{"compound": "Ba5Co7Mn7Ni", "space_group": "Pm-3m, no. 221", "method": "ML-GGA-PBEsol", "resistivity at 300 K [μΩ cm]": 81}
{"compound": "Hf2Nb2TaTi4", "space_group": "P-1, no. 2", "method": "ML-r²SCAN", "predicted band gap [eV]": 0.00}